Values estimated by a neural network for real and hypothetical materials (not calculations).

* rhombohedral CaCu9In2 (space group R-3m): ML-r2SCAN meta-GGA formation energy -0.09 eV per atom
* tetragonal Zr7Pd9Sb9 (space group P-4n2): ML-r2SCAN meta-GGA formation energy -0.82 eV per atom